Q: What does ML-DFT (r2SCAN) give for V8Fe2Al intermetallic [C2/m]?
A: The estimated band gap is 0.0 eV.

Task: estimate the ML-r2SCAN+U result for TlCr2Cl6 (thallium chromium chloride) [C2/m].
Answer: estimated band gap 0.0 eV

Q: What does ML-DFT (r2SCAN) give for Pd30Zn4As (palladium zinc arsenide) [C2/m]?
A: The estimated band gap is 0.0 eV.

Task: estimate the ML-DFT (r2SCAN) result for MnRhP2 (manganese rhodium phosphide) [Pmc21].
Answer: estimated band gap 0.0 eV

Q: What does ML-r2SCAN+rVV10 give for Ga3ClO8 [P-421m]?
A: The estimated band gap is 1.8 eV.

Task: estimate the ML-DFT (r2SCAN) result for Ho4TiIn5 intermetallic [P4/mmm] (remark: 4f levels left out).
Answer: estimated band gap 0.0 eV

Task: estimate the ML-r2SCAN+rVV10 result for KTlCuCl4 (potassium thallium copper chloride) [P21/m].
Answer: estimated band gap 0.5 eV

Task: estimate the ML-r2SCAN+rVV10 result for ThSiSeS3 [C2].
Answer: estimated band gap 2.2 eV

Task: estimate the ML-DFT (r2SCAN) result for AsIn2Sn [P4/nmm].
Answer: estimated band gap 0.0 eV

Q: What does ML-r2SCAN+rVV10 give for MgY2GeC [P4/mmm]?
A: The estimated band gap is 0.0 eV.

Task: estimate the ML-r2SCAN+U result for Li5LuCl8 (lithium lutetium chloride) [Cmmm].
Answer: estimated band gap 5.7 eV

Task: estimate the ML-DFT (r2SCAN) result for Sn3ZnLa2Ra2O12 [P21/c].
Answer: estimated band gap 2.6 eV

Q: What does ML-DFT (r2SCAN) give for ordered GaSb0.125As0.875 [C2]?
A: The estimated band gap is 0.8 eV.

Task: estimate the ML-DFT (r2SCAN) result for Co2AlSn intermetallic [Fm-3m].
Answer: estimated band gap 0.0 eV

Q: What does ML-DFT (r2SCAN) give for Mg3Hf2NPt6 [I4/mmm]?
A: The estimated band gap is 0.0 eV.

Q: What does ML-DFT (r2SCAN) give for Ti6Th4Hf2C9N3 [P-6m2]?
A: The estimated band gap is 0.0 eV.

Task: estimate the ML-r2SCAN+U result for Cs2MoF6 (cesium molybdenum fluoride) [P-3m1].
Answer: estimated band gap 2.0 eV

Task: estimate the ML-DFT (r2SCAN) result for KPbNpF8 (potassium lead neptunium fluoride) [Pnma].
Answer: estimated band gap 1.1 eV

Q: What does ML-DFT-PBEsol give for SrAg2PdAu2 intermetallic [Imma]?
A: The estimated band gap is 0.0 eV.

Task: estimate the ML-DFT (r2SCAN) result for InZr3C2 MAX phase.
Answer: estimated band gap 0.0 eV

Task: estimate the ML-DFT (r2SCAN) result for BaMn4Ga8 intermetallic [I4/mmm].
Answer: estimated band gap 0.0 eV

Q: What does ML-DFT (r2SCAN) give for Ag32Rb8IF39 [P4]?
A: The estimated band gap is 0.4 eV.

Q: What does ML-DFT (r2SCAN) give for Cs4VS4 (cesium vanadium sulfide) [I41/acd]?
A: The estimated band gap is 0.3 eV.

Q: What does ML-DFT (r2SCAN) give for NpZrOSe2 [C2/m]?
A: The estimated band gap is 0.0 eV.